η-W4Ni2C, V_{C} migration, path: the easiest by ML-r²SCAN on a learned potential's paths => migration barrier 3.51 eV